Machine-learning estimates, not calculations

Formula; Theory; Remark; Result
Cmcm ZrGe2(010) on Fm-3m NaCl(100); ML-predicted r2SCAN+rVV10; this method failed a lab check: work of separation; separation work 0.88 J m⁻²
Zr3O(10-11)/LiBr(100) stack; ML-predicted r2SCAN+rVV10; this method failed a lab check: work of separation; separation work 0.69 J m⁻²
P63/mmc Tb(10-11) on P-6m2 MoP(0001); ML-predicted r2SCAN+rVV10; -; separation work 3.88 J m⁻²
Fm-3m SrCl2(111) on P63mc CdSe(0001)A; ML-predicted r2SCAN+rVV10; -; separation work 0.58 J m⁻²
tetragonal MoO2(100)/Rb2S(110) stack; ML-predicted r2SCAN+rVV10; this method failed a lab check: work of separation; separation work 0.56 J m⁻²
Au(100)/CuMnAs(001) stack; ML-predicted r2SCAN+rVV10; -; separation work 3.06 J m⁻²
Pm-3m CsCl(100) on P4mm PbTiO3(100); ML-predicted r2SCAN+rVV10; -; separation work 0.57 J m⁻²
Pm-3m ZrIr3(100) on Pnma AlO2H(100); ML-predicted r2SCAN+rVV10; this method failed a lab check: work of separation; separation work 1.32 J m⁻²
Ta2C(01-11)/ScGe(010) stack; ML-predicted r2SCAN+rVV10; -; separation work 2.53 J m⁻²
Pd2B(110)/Ba2ZnN2(101) stack; ML-predicted r2SCAN+rVV10; this method failed a lab check: work of separation; separation work 1.95 J m⁻²
InBi(001)/NiMnSb(111) stack; ML-predicted r2SCAN+rVV10; -; separation work 1.58 J m⁻²
Ag2F(01-11)/ε-GaSe(0001) stack; ML-predicted r2SCAN+rVV10; this method failed a lab check: work of separation; separation work 0.59 J m⁻²
TaO2(101)/ScPt3(111) stack; ML-predicted r2SCAN+rVV10; -; separation work 3.41 J m⁻²
AuSn4(001)/Ag2F(01-11) stack; ML-predicted r2SCAN+rVV10; -; separation work 1.06 J m⁻²
V3B2(110)/RbDyO2(0001) stack; ML-predicted r2SCAN+rVV10; this method failed a lab check: work of separation; separation work 0.69 J m⁻²
CuRhO2(01-12)/ThCu2P2(10-11) stack; ML-predicted r2SCAN+rVV10; -; separation work 1.76 J m⁻²
Ni3Se2(01-12)/RuO2(110) stack; ML-predicted r2SCAN+rVV10; -; separation work 0.78 J m⁻²
Sc4C3(100)/PtS(101) stack; ML-predicted r2SCAN+rVV10; -; separation work 2.75 J m⁻²
Cmc21 Bi2GeO5(100) on Pm-3m SrTiO3(100); ML-predicted r2SCAN+rVV10; -; separation work 1.79 J m⁻²
Im-3m Ta(110) on Pm-3m ErMg(111); ML-predicted r2SCAN+rVV10; -; separation work 2.88 J m⁻²
P-3m1 PtSe2(0001) on I4/mmm MoSi2(001); ML-predicted r2SCAN+rVV10; -; separation work 0.92 J m⁻²
CrSb(10-10)/Fe3Si(110) stack; ML-predicted r2SCAN+rVV10; -; separation work 2.84 J m⁻²
NiB(010)/CsGeI3(11-20) stack; ML-predicted r2SCAN+rVV10; this method failed a lab check: work of separation; separation work 0.49 J m⁻²
Co2B(101)/Nb2Se(100) stack; ML-predicted r2SCAN+rVV10; -; separation work 3.12 J m⁻²
IrSi(010)/Sn(110) stack; ML-predicted r2SCAN+rVV10; -; separation work 2.32 J m⁻²
rutile-structured TiO2(101) with a Sc(0001) overlayer; ML-predicted r2SCAN+rVV10; this method failed a lab check: a work of adhesion's change between two substrates; ideal work of separation (W_sep) 3.55 J m⁻²
YMg(100)/CaAg(001) stack; ML-predicted r2SCAN+rVV10; -; separation work 1.68 J m⁻²
Co2B(101)/Mo5Si3(100) stack; ML-predicted r2SCAN+rVV10; -; separation work 4.74 J m⁻²
tetragonal ZrO2(001)/ScNbO4(110) stack; ML-predicted r2SCAN+rVV10; -; separation work 1.44 J m⁻²
cubic HfO2(111)/MgF2(101) stack; ML-predicted r2SCAN+rVV10; -; separation work 1 J m⁻²
YCrO3(100)/BeO(10-10) stack; ML-predicted r2SCAN+rVV10; -; separation work 1.18 J m⁻²
HfN(100)/ferroelectric orthorhombic HfO2(100) stack; ML-predicted r2SCAN+rVV10; this method failed a lab check: work of separation; separation work 2.2 J m⁻²